# Approximate values from a learned model for materials that may not exist (not simulated directly)

Task: estimate the ML-r2SCAN+U result for CuTiO$_{2}$ (Cmcm, orthorhombic).
Answer: B/G 2.84

Task: estimate the ML-r²SCAN result for Ni$_{2}$Rh$_{3}$Au$_{2}$ (R3m, rhombohedral).
Answer: C$_{12}$ 151 GPa

Q: What does ML-r²SCAN give for SbZr3Co8 (R3m)?
A: The P(E$_{F}$) is -20 %.

Q: What does ML-r²SCAN give for Ba$_{5}$La$_{6}$In$_{3}$Co$_{6}$Ge (Amm2, orthorhombic)?
A: The Im ε$_{inter}$ at ħω = 5 eV is 4.79.

Task: estimate the ML-r2SCAN+U result for SbMn$_{2}$O$_{6}$ (P4/mnc, tetragonal).
Answer: d ln μ/d ln V of the magnetic moment μ 0.47

Q: What does ML-r²SCAN give for Li$_{4}$PbPdO$_{6}$ (C2, monoclinic)?
A: The C$_{44}$ is 48.6 GPa.

Q: What does ML-r2SCAN+rVV10 with HSE06 band edges give for Sb at the Sn position (SbSn) in SnS (Pnma, orthorhombic) (remark: further charges may be stable)?
A: The donor ionization energy (+1/0) is 0.00 eV.

Task: estimate the ML-r2SCAN+rVV10 result for Pu$_{4}$FeTe$_{3}$ (I4/mmm, tetragonal).
Answer: mean sound speed 1.88 km/s